Estimates for ideal, clean interfaces

calcium chloride (100)/zirconium diselenide (0001) interface
functional: ML-estimated r²SCAN+rVV10
W_sep: 0.1 J/m2